# Estimates from a network trained on simulations

Tl (space group Fm-3m, No. 225), dilute P dopant / ML-r²SCAN / solution energy relative to the elemental solute: 0.97 eV
MnNbO3F (space group P21/m), (10-2) surface, from the bulk band edges / ML-r²SCAN+U+rVV10 / VBM depth below vacuum: 6.44 eV
Lu₂Mo₂O₇ (space group Pnnm, No. 58) / ML-r²SCAN+U / hole effective mass: 2.97 mₑ
Co₇GaN₂ (space group Cmc2₁, No. 36) / ML-r²SCAN, quasi-harmonic to first order / mean linear thermal expansion coefficient at room temperature from r2SCAN: 11.3 ×10⁻⁶ K⁻¹
YGeS₃ (space group P2₁/c, No. 14) / ML-r²SCANh (remark: without LO-TO splitting) / highest Γ-point phonon frequency: 434 cm⁻¹
ZrRu₂/4H-SiC(0001) / ML-r²SCAN with HSE06 band edges (remark: this method failed a lab check) / Schottky barrier to the conduction band: 1.09 eV
amorphous Ge₂₆Sb₃₁Te₄₃ / ML-r²SCAN with HSE06's shift (remark: a learned potential made the glass; this method failed a lab check) / predicted Tauc gap: 0.39 eV
bilayer LiSe₂Br / ML-r²SCAN+rVV10 (remark: this method failed a lab check) / interfacial work of separation: 0.268 J m-2
NaCuPtO4 (space group C2/m) / ML-r²SCAN+U / formation energy from the elements: -0.94 eV/atom
amorphous Si₀.₆₆Ta₀.₂₅Ti₀.₀₉O₂.₁₂₅ / an ML model of a learned potential / density: 3.46 g/cm^3
Hg0.6875Cd0.3125Te/Hg0.375Cd0.625S0.25Te0.75 on InAs(001) / ML-HSE06 + spin-orbit coupling (remark: this method failed a lab check) / valence band lineup (first layer measured from the second layer): 0.35 eV
SrSc₂O₄ (space group Cmcm, No. 63) / ML-PBE0 / εs: 21.0
(0 1 0)-oriented Cr₂GeB₂ surface (space group Cmmm, No. 65) / ML-r²SCAN / ΔE_OH* (r2SCAN): -0.04 eV
Cd₂Zn₃I₈ (space group P2₁/m, No. 11) / ML-r²SCAN / electronic part of the relative permittivity at the r²SCAN level: 4.47
film of ZnGeAs₂(110) on Na₂S₅(110) / ML-r²SCAN+rVV10 with HSE06 band edges / valence band lineup (film measured from the substrate): 1.13 eV
Cu₂HgSnSe₄ (space group I-42m, No. 121), copper–mercury anti-site defect pair, charge: 0 / ML-r²SCAN / formation energy of a close antisite pair: 0.21 eV
Al₂SeS₂ (space group I4₁md, No. 109) / ML-r²SCAN / electronic part of the relative permittivity at the r²SCAN level: 4.35
BaTaGe3 (space group P63/mmc) / ML-GGA-PBEsol / formation energy from the elements: -0.46 eV/atom
AgAlO₂ (space group R-3m, No. 166), silver–aluminum anti-site defect pair, charge: 0 / ML-r²SCAN / formation energy of a close antisite pair: 7.73 eV
(0 0 1)-oriented KBF₄ surface (space group Pnma, No. 62), from the bulk band edges / ML-r²SCAN / VBM depth below vacuum: 9.52 eV
Ag₆PaTaTe₇Br (space group R3m, No. 160), temperature: 300 / ML-r²SCAN / lattice contribution to the thermal conductivity at room temperature (directional average, single isotope per element, r2SCAN + BTE): 0.51 W/(m·K)
LaLuO₃–LaScO₃ heterointerface (substrate: GdScO₃(001)) / an ML model of a dielectric-dependent hybrid + spin-orbit coupling (remark: this method failed a lab check) / valence band lineup (first layer measured from the second layer): 0.43 eV
CdHf(H₂AsO₂)₆ (space group R-3, No. 148) / ML-r²SCAN+rVV10 (remark: without LO-TO splitting) / highest Γ-point phonon frequency: 2638 cm⁻¹
Sc3Ni2IrIn3 (space group P-62m) / ML-r²SCAN / predicted bandgap: 0.00 eV
amorphous SiO2/HfO2 with an oxide layer of 75% Th and 25% Ba / ML-r²SCAN (remark: a learned potential made the glass; this method failed a lab check; the HfO2 is largely crystalline) / ΔVT: -0.715 V
film of hexagonal Si₃N₄(0001) on PbS(100) / ML-r²SCAN+rVV10 with HSE06 band edges / valence band lineup (film measured from the substrate): -1.01 eV
Li₂CdSiTe₂S₂ (space group C2, No. 5) / ML-r²SCAN / formation energy from the elements: -0.86 eV/atom
monolayer MoSe₂/PtTe interface / ML-r²SCAN+rVV10 / unrelaxed work of adhesion: 0.33 J m-2
La₁₂SiO₂₀ (space group C2/c, No. 15) / ML-r²SCAN / electronic part of the relative permittivity at the r²SCAN level: 4.04
amorphous In₀.₆₈Si₀.₁₉Zn₀.₁₃O₁.₅₃ / ML-r²SCAN+rVV10 (remark: a learned potential made the glass) / density: 5.92 g/cm^3
NdCuS2 (space group P21/c), (100) surface / ML-r²SCAN+rVV10 (remark: 4f levels left out) / VBM depth below vacuum: 5.24 eV
amorphous Fe52Al20Mo11Ti17 / ML-r²SCAN (remark: a learned potential made the glass; the modulus is about 15% above a fully relaxed glass's) / elastic modulus (E): 131 GPa